According to ML-r2SCAN+U, CrInGa$_2$O$_8$ [P-3m1] (remark: without LO-TO splitting) has a highest phonon wavenumber at q = 0 (without LO–TO splitting) of 890 cm⁻¹.
According to ML-r2SCAN+D3, amorphous As18Ge24Ga19S39 (remark: a learned potential made the glass) has a formation energy per atom (ΔE$_f$) of -0.28 eV per atom.
At the ML-r2SCAN with HSE06 band edges level, HfGe on AlSb(001) (remark: this method failed a lab check) shows a barrier height Φ$_{Bn}$ of 0.89 eV.
According to ML-r2SCAN on a learned potential's paths, migration of the O vacancy in Mo$_3$O [R-3c] (path: the easiest) has a migration barrier E$_m$ of 1.75 eV.